Surrogate-model predictions

cubic LaMg<sub>3</sub>(100) on a cubic CaSe(100) substrate was studied in ML-predicted r2SCAN+rVV10 (remark: this method failed a lab check: work of separation), where its W<sub>sep</sub> equals 0.63 J/m^2. Pm-3m Ti3AlN(110) on I4/mcm Mo5Si3(110) was studied in ML-predicted r2SCAN+rVV10, where its W<sub>sep</sub> equals 4.26 J/m^2. Within ML-predicted r2SCAN+rVV10, B-type pentoxide-structured Ta<sub>2</sub>O<sub>5</sub>(100) with a K(110) overlayer (remark: this method failed a lab check: a work of adhesion's change between two substrates) is found to have a W<sub>sep</sub> of 0.85 J/m^2. Pm-3m FeNi3(111) on Fd-3m Si(111) was studied in ML-predicted r2SCAN+rVV10 (remark: this method failed a lab check: work of separation), where its W<sub>sep</sub> equals 3.52 J/m^2.